| formula | space group | system | method | remark | result |
|---|---|---|---|---|---|
| In2BiTe | R-3m | - | ML-r²SCAN | - | bulk modulus B$_{0}$ 46.5 GPa |
| lanthanum diselenide (LaSe$_{2}$) | No. 14 | nitrogen substitutional on selenium | ML-r2SCAN+rVV10 with HSE06 band edges | further charges may be stable | acceptor level (0/-1) above E$_{v}$ 0.02 eV |